Estimated by a model fitted to DFT

{"compound": "I41/amd YSi2(001) on Fd-3m C(100)", "method": "ML-r2SCAN+rVV10", "remark": "this method failed a lab check: work of separation", "interface separation energy [J/m^2]": 3.8}
{"compound": "Pm-3m TmIn3(100) on Pnnm CaBr2(010)", "method": "ML-r2SCAN+rVV10", "remark": "this method failed a lab check: work of separation", "interface separation energy [J/m^2]": 0.5}
{"compound": "Fm-3m Rh(110) on Pnma LaFeO3(100)", "method": "ML-r2SCAN+rVV10", "remark": "this method failed a lab check: work of separation", "interface separation energy [J/m^2]": 1.9}
{"compound": "Cu(001)–TiSi₂(010) (C54 type) interface", "method": "ML-r2SCAN+rVV10", "remark": "this method has passed no lab check, and failed one on pairs that react", "work of interfacial separation per unit area [J/m^2]": 3.3}
{"compound": "hexagonal NbSe₂(0001) deposited on monoclinic Nb₂O₅(001)", "method": "ML-r2SCAN+rVV10", "remark": "this method failed a lab check: work of separation", "interface separation energy [J/m^2]": 0.2}
{"compound": "cubic Pd₁₃Te₃(100) deposited on cubic TiPtSn(100)", "method": "ML-r2SCAN+rVV10", "remark": "this method failed a lab check: work of separation", "interface separation energy [J/m^2]": 3.4}
{"compound": "P63/mcm Nb5N6(0001) on F-43m GaSb(111)A", "method": "ML-r2SCAN+rVV10", "remark": "this method failed a lab check: work of separation", "interface separation energy [J/m^2]": 1.9}
{"compound": "orthorhombic Ag₃PS₄(100) deposited on orthorhombic ZnGeN₂(100)", "method": "ML-r2SCAN+rVV10", "interface separation energy [J/m^2]": 0.8}
{"compound": "C40 NbGe₂(101̄0) deposited on tetragonal TaAs(001)", "method": "ML-r2SCAN+rVV10", "interface separation energy [J/m^2]": 4}
{"compound": "cubic LiZn(100) deposited on orthorhombic Zn₂SnO₄(001) [spinel (100)]", "method": "ML-r2SCAN+rVV10", "remark": "this method failed a lab check: work of separation", "interface separation energy [J/m^2]": 2}
{"compound": "P4/nmm ZrSiSe(001) on Pnma ZrPtGe(101)", "method": "ML-r2SCAN+rVV10", "interface separation energy [J/m^2]": 1.1}
{"compound": "F-43m NiMnSb(111) on I-42m Cu2HgSiTe4(110)", "method": "ML-r2SCAN+rVV10", "remark": "this method failed a lab check: work of separation", "interface separation energy [J/m^2]": 1.8}
{"compound": "cubic CeO₂(110) deposited on tetragonal Sr₃Ti₂O₇(001)", "method": "ML-r2SCAN+rVV10", "interface separation energy [J/m^2]": 0.8}
{"compound": "fcc Co(100) deposited on CsCl-type SmRh(110)", "method": "ML-r2SCAN+rVV10", "interface separation energy [J/m^2]": 3.3}
{"compound": "orthorhombic IrSi(010) deposited on orthorhombic CoAsS(120)", "method": "ML-r2SCAN+rVV10", "remark": "this method failed a lab check: work of separation", "interface separation energy [J/m^2]": 2}
{"compound": "hexagonal CuS(0001) deposited on NaTl-type LiGa(111)", "method": "ML-r2SCAN+rVV10", "interface separation energy [J/m^2]": 1.4}